Estimates, from a fitted model

# ML-estimated melting temperature [K]; ML-estimated modulus of compression [gigapascals]; ML-estimated formation enthalpy per atom [eV atom⁻¹]
Bi2Sb3S2: 840 45.4 -0.19
ZrSeO: 2000 125 -2.68
AuB4: 1700 200 0.04
Sb₃PdCl₁₁: 430 13.2 -0.88
CoO₄: 400 18.2 -0.48
Ho₂₆Al₈In₉: 1400 61 -0.50
YFe₄Si₆: 1700 165 -0.48
Sm₄BrV (F-43m, cubic): 1200 46.0 -0.51
TmFe4Al8: 1600 124 -0.39
lithium gadolinium tetrafluoride (LiGdF₄): 1200 78 -4.03
CuSb(PSe₃)₂: 740 29.9 -0.19
Sr₀.₀₅₆₄Ba₁.₈₂₃₆Ta₁₅O₃₂: 2000 152 -2.96
AsRhSb: 1400 135 -0.48
Sm₂MgO₄: 2300 139 -3.57
KNbCuF₈: 800 24.0 -2.88
Tb₃N₄CBr: 1800 92 -1.56
NAs₂: 820 38.9 0.15
YAu₂: 1800 109 -0.81
YbCr: 1200 45.4 0.06
CdCu₂Rh₂O₆: 1400 166 -0.98
Cl6K3La: 940 17.4 -2.43
ErIrC2: 2100 203 -0.47
EuMg (Pm-3m, cubic): 990 21.6 -0.15
Ba2Bi2C2O9: 1200 50 -2.04